ScY3O6 [No. 36], at 300 K
functional: ML-r²SCAN
lattice thermal conductivity along the c axis: 5.5 W/m·K